Surrogate-model predictions for materials that may not exist (not simulated directly).

ML-r2SCAN+rVV10 predicts that Cd2 H8 O2 Si14 (P2_12_12) has an electron mass (along c) of 1.11 m_e.
ML-r2SCAN+rVV10 predicts that N1 P1 Sr3 (P6_3/mmc) has an electron mass (along c) of 0.237 m_e.
ML-r2SCAN predicts that Pb3Mg3(TeO6)(AsO4)2 (P321) has an electron mass (along c) of 0.50 m_e.
ML-r2SCAN predicts that La3Nb6Al2Br3O20 (Pm) has an electron mass (along c) of 3.3 m_e.